LaBiO3 (R-3c), interstitial La, in the growth that favours it most | ML-r²SCAN with HSE06 band edges (remark: further charges may be stable) | formation energy with the Fermi level at midgap: 4.51 eV
amorphous Ga35Si12S53 | ML-r²SCAN+D3 (remark: a learned potential made the glass) | estimated E_g excluding tail states: 2.27 eV